Predictions of a model fitted to DFT for materials that may not exist (not first-principles results):

When the tetragonal Pa2AlC2(111) surface [P4/nmm] is calculated with ML-r2SCAN, the surface energy σ is 1.51 J m-2. We ran ML-PBEsol on the (10-10) surface of Sc3GaO [P63/mmc] and found that its surface energy σ is 1.33 J m-2. We ran ML-r2SCAN on the rhombohedral LiCd12Zn3HSe15(11-20) surface [R3m] and found that its surface energy σ is 0.35 J m-2. We ran ML-r2SCAN on the cubic Al4Ge3(110) surface [Fd-3m] and found that its surface energy σ is 0.91 J m-2. When the cubic Fe24Mo7Sb(311) surface [Fm-3m] is calculated with ML-r2SCAN, the surface energy σ is 2.55 J m-2. When the orthorhombic TiZnSi(112) surface [Pnma] is calculated with ML-r2SCAN, the surface energy σ is 1.43 J m-2. When the tetragonal Y4Mg4Ge19(211) surface [I-42m] is calculated with ML-r2SCAN, the surface energy σ is 0.77 J m-2. When the tetragonal CaY6InO3F2(001) surface [P4/mmm] is calculated with ML-r2SCAN, the surface energy σ is 0.60 J m-2.